Estimated by a model fitted to DFT

{"formula": "YOF", "sg": "R-3m", "case": "Ti migration by the vacancy mechanism, rhombohedral, on Y's site, paired with a vacancy of Y, charge -2", "xc": "ML-HSE06 hybrid DFT", "migration barrier [eV]": 3.04}
{"formula": "BAs (boron arsenide)", "sg": "F-43m", "case": "interstitial N (N(i)) diffusion, zinc-blende, net charge 0", "xc": "ML-predicted HSE06 hybrid DFT", "migration barrier [eV]": 1.6}
{"formula": "GeO2 (germanium dioxide)", "sg": "P42/mnm", "case": "diffusion of the C(O)-V(O) complex, rutile, doubly positive", "xc": "ML-estimated r2SCAN meta-GGA", "migration barrier [eV]": 2.4}
{"formula": "ZnTe (zinc telluride)", "sg": "F-43m", "case": "diffusion of the Sr(Zn)-V(Zn) complex, zinc-blende, doubly negative", "xc": "ML-predicted HSE06 hybrid DFT", "migration barrier [eV]": 1.67}
{"formula": "Si3N4 (silicon nitride)", "sg": "P63/m", "case": "interstitial Fe (Fe(i)) diffusion, β-phase, triply positive", "xc": "estimated r2SCAN meta-GGA", "migration barrier [eV]": 0.37}
{"formula": "ZrSiO4 (zirconium silicate)", "sg": "I41/amd", "case": "diffusion of the Te(O)-V(O) complex, zircon-type, singly positive", "xc": "ML-estimated r2SCAN meta-GGA", "migration barrier [eV]": 3.85}
{"formula": "SiC (silicon carbide)", "sg": "F-43m", "case": "interstitial Zn (Zn(i)) diffusion, 3C, net charge 0", "xc": "ML-HSE06 hybrid DFT", "migration barrier [eV]": 1.57}
{"formula": "HfO2", "sg": "Pca21", "case": "Fe migration by the interstitial mechanism, polar orthorhombic, charge +3", "xc": "ML-r2SCAN meta-GGA", "migration barrier [eV]": 2.71}
{"formula": "ZnS (zinc sulfide)", "sg": "F-43m", "case": "interstitial Ti (Ti(i)) diffusion, zinc-blende, singly positive", "xc": "ML-predicted r2SCAN meta-GGA", "migration barrier [eV]": 1.33}
{"formula": "Al2O3 (alumina)", "sg": "R-3c", "case": "interstitial Cr (Cr(i)) diffusion, corundum, doubly positive", "xc": "ML-predicted HSE06 hybrid DFT", "migration barrier [eV]": 3.8}
{"formula": "GaP (gallium phosphide)", "sg": "F-43m", "case": "diffusion of the Li(Ga)-V(Ga) complex, zinc-blende, net charge -5", "xc": "ML-r2SCAN meta-GGA", "migration barrier [eV]": 1.84}
{"formula": "Ir (iridium)", "sg": "Fm-3m", "case": "diffusion of the O(Ir)-V(Ir) complex, fcc", "xc": "ML-predicted r2SCAN meta-GGA", "migration barrier [eV]": 1.46}
{"formula": "CaF2 (calcium fluoride)", "sg": "Fm-3m", "case": "interstitial As (As(i)) diffusion, fluorite-type, net charge +5", "xc": "ML-HSE06 hybrid DFT", "migration barrier [eV]": 2.6}
{"formula": "NiSi2", "sg": "Fm-3m", "case": "Mo migration by the vacancy mechanism, fluorite-type, on Si's site, paired with a vacancy of Si", "xc": "ML-estimated r2SCAN meta-GGA", "migration barrier [eV]": 1.79}
{"formula": "InP (indium phosphide)", "sg": "F-43m", "case": "interstitial vanadium diffusion, zinc-blende, net charge +5", "xc": "surrogate r2SCAN meta-GGA", "migration barrier [eV]": 2.27}
{"formula": "GaSb", "sg": "F-43m", "case": "Ti migration by the interstitial mechanism, zinc-blende, charge +2", "xc": "ML-HSE06 hybrid DFT", "migration barrier [eV]": 1.32}
{"formula": "SnO (tin monoxide)", "sg": "P4/nmm", "case": "interstitial Mo (Mo(i)) diffusion, tetragonal, net charge 0", "xc": "ML-r2SCAN meta-GGA", "migration barrier [eV]": 1.03}
{"formula": "C (carbon)", "sg": "Fd-3m", "case": "interstitial Al (Al(i)) diffusion, diamond-cubic, net charge 0", "xc": "ML-predicted r2SCAN meta-GGA", "migration barrier [eV]": 1.51}
{"formula": "TaN", "sg": "P-6m2", "case": "In migration by the vacancy mechanism, WC-type, on N's site, paired with a vacancy of N", "xc": "surrogate r2SCAN meta-GGA", "migration barrier [eV]": 5.23}